* hexagonal MnV2SbO8 (space group P61): ML-r²SCAN+U and HSE06 static dielectric constant 10.9
* CsNpCl6 (space group R-3m): ML-r²SCAN and r²SCAN+rVV10 static dielectric constant 5.80